According to ML-r2SCAN+rVV10, Ca5GeBi2 in Pnma has a predicted bandgap energy of 0.60 eV.